| Formula | Symmetry | Theory | Result |
|---|---|---|---|
| SnPd$_3$Sr$_2$As$_4$ | P-4m2 | ML-HSE06 hybrid DFT | predicted electronic band gap E$_g$ with SOC included 0.00 eV |
| Mn2NAu | P4/mmm | ML-r2SCAN meta-GGA | daylight transmittance of a 10 nm film 30.2 % |
| PtAlIn4 | P4/mmm | ML-r2SCAN meta-GGA | wavelength at the reflectance minimum 623 nm |
| Sr2Al9Fe2Cu4 | R3 | ML-r2SCAN meta-GGA | elastic modulus c$_{12}$ 47 GPa |